Machine-learning estimates, not calculations

Task: estimate the ML-predicted r2SCAN+rVV10 result for hexagonal Zr (10-10)/body-centered cubic Na (100).
Answer: ideal work of separation (W_sep) 1.1 J m⁻²

Q: What does ML-predicted r2SCAN+rVV10 give for hexagonal Hf (0001)/tetragonal Hf2Si (001)?
A: The ideal work of separation (W_sep) is 3.7 J m⁻².

Q: What does ML-predicted r2SCAN+rVV10 give for RuAl(110) on YSi(010) (CrB structure) (remark: this method has passed no lab check, and failed one on pairs that react)?
A: The separation work is 2.8 J m⁻².

Task: estimate the ML-predicted r2SCAN+rVV10 result for orthorhombic BaPd (010)/tetragonal MgF2 (101) (remark: this method failed a lab check: work of separation).
Answer: ideal work of separation (W_sep) 0.5 J m⁻²

Task: estimate the ML-predicted r2SCAN+rVV10 result for Mo (110) on top of B-terminated MoB2 (0001) (rhombohedral MoB2 type) (remark: this method has passed no lab check, and failed one on pairs that react).
Answer: separation work 4.8 J m⁻²

Task: estimate the ML-predicted r2SCAN+rVV10 result for I-42m Cu2CdGeSe4(103) on Pm-3m CsCl(110).
Answer: ideal work of separation (W_sep) 0.3 J m⁻²

Q: What does ML-predicted r2SCAN+rVV10 give for Cu3Au-type NbIr3 (110)/body-centered cubic Ta (110)?
A: The ideal work of separation (W_sep) is 6.1 J m⁻².

Q: What does ML-predicted r2SCAN+rVV10 give for I4/m Ta4N5(100) on P63/mmc ScTe(10-10)?
A: The ideal work of separation (W_sep) is 1.6 J m⁻².

Task: estimate the ML-predicted r2SCAN+rVV10 result for tetragonal MgF2 (101)/rhombohedral Sr3P2O8 (0001).
Answer: ideal work of separation (W_sep) 0.6 J m⁻²

Task: estimate the ML-predicted r2SCAN+rVV10 result for B2 TbZn (111)/rhombohedral CdCl2 (0001) (remark: this method failed a lab check: work of separation).
Answer: ideal work of separation (W_sep) 1.8 J m⁻²

Q: What does ML-predicted r2SCAN+rVV10 give for I4/mmm In(101) on P42/mnm IrO2(101)?
A: The ideal work of separation (W_sep) is 2.3 J m⁻².

Q: What does ML-predicted r2SCAN+rVV10 give for FeSi-type PdGa (110)/hexagonal PtSb (10-11)?
A: The ideal work of separation (W_sep) is 2.5 J m⁻².